crystal; space group; functional; stiffness coefficient c13 [GPa]
AgInTeSe; C2/c; ML-r2SCAN+rVV10 and r2SCAN; 37
YbAuGa; Pnma; ML-r²SCAN; 59
Nb₅Mo₄AsO₂₆; R3m; ML-r²SCAN; 40
S8CoAl3; P63mc; ML-r²SCAN; 41